Surrogate-model predictions for possibly hypothetical materials (not calculations)

Crystal & Symmetry & Case & Method & Result \\
\hline
ThO$_2$ & P4$_2$/nmc, No. 137 & (100) face, from the bulk band edges & ML-DFT (r2SCAN) & CBM depth below vacuum 0.28 eV \\
Al$_2$WTi$_5$ & I4/mmm, No. 139 & - & ML-DFT (r2SCAN) & elastic modulus c$_{44}$ 92.0 GPa \\